These calculated values have been blurred a little, so none is exact

Q: What does approximate HSE06 give for Sb migration by the interstitial mechanism in GaP (F-43m) (zinc-blende, charge -1)?
A: The long-range migration barrier (in all three dimensions) is 1.72 eV.

Task: estimate the approximate r2SCAN result for La in interstitial configuration with charge +3 in WSe2 (P63/mmc) (bulk 2H) (remark: r2SCAN's barrier changed by -0.38 eV from the smaller supercell to the larger, so it may not be converged in the cell's size).
Answer: migration energy (within the (0 0 1) plane) 1.86 eV

Task: estimate the approximate r2SCAN result for the +1 state of interstitial Ag in SiC (4H).
Answer: activation energy for migration (within the (0 0 1) plane) 0.93 eV

Q: What does approximate r2SCAN give for the Al interstitial, q = +1 in hafnon, HfSiO4?
A: The migration energy (in all three dimensions) is 1.97 eV.

Q: What does approximate HSE06 give for the -5 state of the Al_Ti–V_Ti complex in TiO2 (rutile) (remark: The guest and the vacancy have formal charges of one sign, so they may repel, and be kept together only by the definition)?
A: The migration energy (in all three dimensions) is 1.54 eV.

Task: estimate the approximate HSE06 result for S_i in charge state -2 in bulk hexagonal BN.
Answer: energy barrier for diffusion (excluding formation) (within the (0 0 1) plane) 1.23 eV

Q: What does approximate r2SCAN give for interstitial Cl atoms in the +1 charge state in orthorhombic Si2N2O?
A: The hopping barrier for long-range diffusion (along [0 0 1]) is 1.23 eV.

Q: What does approximate r2SCAN give for Ag interstitial carrying total charge +1 in CaF2 (fluorite-type) (remark: r2SCAN's barrier changed by -0.33 eV from the smaller supercell to the larger, so it may not be converged in the cell's size)?
A: The energy barrier for diffusion (excluding formation) (in all three dimensions) is 2.11 eV.

Task: estimate the approximate r2SCAN result for vacancy-mediated Si_Mo (V_Mo partner) in Mo (bcc).
Answer: long-range migration barrier (in all three dimensions) 1.22 eV

Task: estimate the approximate r2SCAN result for Zr on interstitial sites, q = +4 in GeO2 (rutile) (remark: In r2SCAN a form with the displaced host atom further from the guest, or the host further rearranged, lies up to 0.6 eV below the lowest compact form).
Answer: hopping barrier for long-range diffusion (in all three dimensions) 2.09 eV

Task: estimate the approximate HSE06 result for Ca migration by the interstitial mechanism in Y2O3 (Ia-3) (bixbyite, charge +2).
Answer: migration barrier (in all three dimensions) 1.57 eV

Task: estimate the approximate HSE06 result for F(O) diffusing via V(O) in the +3 charge state in BeO (P63mc) (wurtzite) (remark: The guest and the vacancy have formal charges of one sign, so they may repel, and be kept together only by the definition).
Answer: hopping barrier for long-range diffusion (within the (0 0 1) plane) 2.09 eV

Q: What does approximate r²SCAN give for vanadium migration by the vacancy mechanism in Ru (P63/mmc) (hcp, on Ru's site, paired with a vacancy of Ru)?
A: The 3D migration barrier is 2.11 eV.

Q: What does approximate r2SCAN give for migration of interstitial sulfur in MgO (Fm-3m) (rock-salt, charge 0)?
A: The migration barrier (in all three dimensions) is 1.47 eV.

Task: estimate the approximate HSE06 result for the +3 state of the Al interstitial in ZnSe (zinc-blende) (remark: In r2SCAN a form with the displaced host atom further from the guest, or the host further rearranged, lies up to 0.2 eV below the lowest compact form).
Answer: migration barrier (in all three dimensions) 1.33 eV

Task: estimate the approximate HSE06 result for Ni(i) in the +2 charge state in HfO2 (polar orthorhombic, unpaired electrons: 2).
Answer: rate-limiting migration barrier (along [0 0 1]) 2.39 eV

Q: What does approximate r2SCAN give for the +2 state of interstitial Ca in rutile SnO2?
A: The rate-limiting migration barrier (along [0 0 1]) is 0.52 eV.

Task: estimate the approximate r2SCAN result for Ag migration by the vacancy mechanism in Ti (P63/mmc) (hcp, on Ti's site, paired with a vacancy of Ti).
Answer: migration enthalpy (within the (0 0 1) plane) 0.48 eV

Q: What does approximate HSE06 give for interstitial Pd diffusion in Ge (Fd-3m) (diamond-cubic, charge 0)?
A: The migration barrier (in all three dimensions) is 0.02 eV.